## SrRuOBr4 (Pbcm)
ML-r2SCAN results
highest spin moment in any atom-centred sphere: 0.76 μ_B